{"formula": "W2O3I4", "sg": "P2/m, No. 10", "xc": "ML-r2SCAN+U", "shear modulus G [GPa]": 17.6}
{"formula": "Ge3TiO8", "sg": "P2, No. 3", "xc": "ML-r²SCAN", "shear modulus G [GPa]": 120}
{"formula": "Nb3Co7PdW9", "sg": "P4/mmm, No. 123", "xc": "ML-r²SCAN", "shear modulus G [GPa]": 114}
{"formula": "La3CrGa3Ge2", "sg": "P-62m, No. 189", "xc": "ML-r²SCAN", "shear modulus G [GPa]": 40.0}
{"formula": "LaSc4Ga5", "sg": "P4/mmm, No. 123", "xc": "ML-r2SCAN+rVV10", "shear modulus G [GPa]": 35.3}
{"formula": "CaInSn7Pd3", "sg": "Imm2, No. 44", "xc": "ML-r²SCAN", "shear modulus G [GPa]": 17.8}
{"formula": "Cd12GaSc3Sb8Te10", "sg": "P1, No. 1", "xc": "ML-r²SCAN", "shear modulus G [GPa]": 16.1}
{"formula": "Ba3CrO6", "sg": "Cmc21, No. 36", "xc": "ML-r2SCAN+U", "shear modulus G [GPa]": 14.2}
{"formula": "TiTeO", "sg": "P3m1, No. 156", "xc": "ML-r2SCAN+D4", "shear modulus G [GPa]": 23.1}
{"formula": "BaPtMgO", "sg": "P4/nmm, No. 129", "xc": "ML-r²SCAN", "shear modulus G [GPa]": 30.7}
{"formula": "LaY2NiSn4Pt", "sg": "R-3m, No. 166", "xc": "ML-r²SCAN", "shear modulus G [GPa]": 42.9}
{"formula": "La6P2Te3S", "sg": "C2/m, No. 12", "xc": "ML-r2SCAN+rVV10", "shear modulus G [GPa]": 38.2}
{"formula": "VSbO5", "sg": "P21/c", "xc": "ML-r2SCAN+rVV10", "shear modulus G [GPa]": 59}
{"formula": "Y2MnFeO6", "sg": "P21/c, No. 14", "xc": "ML-r²SCAN", "shear modulus G [GPa]": 79}
{"formula": "Cs2GaAlSe4", "sg": "C2/c", "xc": "ML-r²SCAN", "shear modulus G [GPa]": 8.8}
{"formula": "Rh2PtZn8", "sg": "Immm, No. 71", "xc": "ML-r²SCAN", "shear modulus G [GPa]": 43.4}